{"formula": "ordered Zr0.5Ti0.5NiCuAl", "sg": "P-4m2", "xc": "ML-DFT-r2SCAN", "predicted bandgap energy [eV]": 0.00}
{"formula": "MgTiON", "sg": "P4/mmm", "xc": "ML-DFT-r2SCAN", "G [GPa]": 175}
{"formula": "BaCa2MnPt", "sg": "P4/mmm", "xc": "ML-DFT-r2SCAN", "plasma energy ħω_p [eV]": 2.41}
{"formula": "amorphous La0.9Ga0.1O1.5/GaP insulator-semiconductor interface", "xc": "ML-r2SCAN with hybrid band edges", "remark": "a learned potential made the glass; this method failed a lab check", "conduction-band offset ΔEc (insulator minus the semiconductor) [eV]": 1.31}
{"formula": "Mg2AuGaSe4(001)", "sg": "I-42m", "case": "from the bulk band edges", "xc": "ML-r2SCAN+rVV10", "ionization energy [eV]": 6.53}
{"formula": "Na2CdSnSeO3", "sg": "Cm", "case": "In substituting for Sn", "xc": "ML-DD-RSH-CAM", "remark": "further charges may be stable", "(+/0) level relative to the valence band maximum [eV]": 0.96}
{"formula": "MgV2O2(PO4)2", "sg": "P1", "xc": "ML-DFT-HSE06", "predicted bandgap energy [eV]": 2.90}
{"formula": "melt-quenched amorphous Ti0.22In0.11As0.67", "xc": "ML-DFT-r2SCAN", "remark": "a learned potential made the glass", "low-frequency dielectric constant": 22.7}
{"formula": "ordered NaMg0.5Zn0.5P", "sg": "P-6m2", "xc": "ML-DFT-r2SCAN", "electron band mass [m0]": 0.206}
{"formula": "AcTaO4", "sg": "C2/c", "case": "interstitial Ac", "xc": "ML-r2SCAN with HSE06 band edges", "remark": "further charges may be stable", "(+/0) level relative to the valence band maximum [eV]": 4.75}
{"formula": "amorphous Al2Sr2O5 on monolayer WSe2", "xc": "ML-r2SCAN with hybrid band edges", "remark": "a learned potential made the glass; this method failed a lab check", "conduction-band offset ΔEc (insulator minus the semiconductor) [eV]": 2.76}
{"formula": "CdSe(111)A [F-43m] covered by MgCl2(0001) [P-3m1]", "xc": "ML-r2SCAN+rVV10 with HSE06 band edges", "valence band step from the substrate to the film [eV]": -3.67}
{"formula": "Y2MgO4", "sg": "I4/mmm", "xc": "ML-DFT-r2SCAN", "G [GPa]": 92}
{"formula": "LiSrBS3", "sg": "Pnma", "xc": "ML-r2SCAN+rVV10", "hole effective mass mh* [m0]": 1.12}
{"formula": "crystalline Ti3VN4 on amorphous SiO2", "xc": "ML-DFT-r2SCAN", "remark": "a learned potential made the glass; this method failed a lab check", "Φm,eff [eV]": 3.64}
{"formula": "BaPd(010) [Cmcm] on a RbH(100) [Fm-3m] substrate", "xc": "ML-r2SCAN+rVV10", "remark": "this method failed a lab check", "interfacial work of separation [J/m²]": 0.24}
{"formula": "Ca2SnO4(010) [Pbam] on a Ta2GaC(0001) [P6_3/mmc] substrate", "xc": "ML-r2SCAN+rVV10", "remark": "this method failed a lab check", "interfacial work of separation [J/m²]": 3.83}
{"formula": "a-Co0.58Ta0.2Sn0.11Zr0.11", "xc": "ML-DFT-r2SCAN", "remark": "a learned potential made the glass; the modulus is about 15% above a fully relaxed glass's", "E [GPa]": 131}
{"formula": "YNb3Cu3N3O9", "sg": "P-1", "xc": "ML-r2SCAN+U", "electron band mass [m0]": 2.13}
{"formula": "BaPdSe", "sg": "I41md", "case": "Se vacancy, in the growth that favours it most", "xc": "ML-r2SCAN+rVV10 with HSE06 band edges", "remark": "further charges may be stable", "formation energy (EF = Eg/2) [eV]": 1.82}
{"formula": "Na3Al2Cd2InTe8", "sg": "I-4", "case": "neutral Te vacancy, Te-rich", "xc": "ML-r2SCAN+rVV10", "formation energy E_f [eV]": 2.25}
{"formula": "SmSrBi2", "sg": "P4/nmm", "xc": "ML-DFT-PBEsol", "G [GPa]": 22.2}
{"formula": "bilayer Ag2WS4", "xc": "ML-r2SCAN+rVV10", "remark": "this method failed a lab check", "work of adhesion [J/m²]": 0.232}
{"formula": "In2HfF6", "sg": "C2/m", "xc": "ML-DFT-HSE06", "predicted bandgap energy [eV]": 3.10}
{"formula": "CeO2(111) with a Cu3Au(111) overlayer", "xc": "ML-r2SCAN+rVV10 with HSE06 band edges", "electron barrier height [eV]": 0.82}
{"formula": "CaTiSb2O8", "sg": "P-1", "xc": "ML-DFT-HSE06", "ion-clamped dielectric constant": 4.03}
{"formula": "amorphous As25Te75", "xc": "ML-r2SCAN+rVV10", "remark": "a learned potential made the glass", "E [GPa]": 18.8}
{"formula": "FrPb2Cl5", "sg": "I4/mcm", "case": "(110) surface", "xc": "ML-r2SCAN+rVV10", "ionization energy [eV]": 6.39}
{"formula": "ScGa2/InAlP2(001) interface", "xc": "ML-DFT-r2SCAN", "energy per unit interface area [J/m²]": 0.03}
{"formula": "MnIr2O4", "sg": "Fd-3m", "xc": "ML-r2SCAN+U", "bulk modulus B [GPa]": 194}
{"formula": "amorphous SiO2–HfO2 dielectric stack incorporating a layer of La–Al–O with cation fractions of 75% La and 25% Al", "xc": "ML-DFT-r2SCAN", "remark": "a learned potential made the glass; this method failed a lab check; the HfO2 is largely crystalline", "ΔVt [V]": -0.507}
{"formula": "PtGe(001) [Pnma] on a RbDyS2(10-14) [R-3m] substrate", "xc": "ML-r2SCAN+rVV10", "remark": "this method failed a lab check", "interfacial work of separation [J/m²]": 0.77}